These calculated values have been blurred a little, so none is exact

magnesia (MgO), vacancy-Ga pair (VMg–GaMg) / approximate HSE / (+1/0) donor level above the valence band: 0.37 eV
silicon (Si), C-Sb pair (C_i–Sb_Si) / approximate HSE / acceptor ionization energy (0/−1): 1.41 eV
aluminum nitride (AlN), Ti-Be pair (TiAl–BeAl) / approximate HSE / (+1/0) donor level above the valence band: 0.99 eV
gallium(III) nitride (GaN), C-Al pair (CGa–AlGa) / approximate HSE (remark: at or just beyond a band edge in HSE06) / (+1/0) donor level above the valence band: 3.46 eV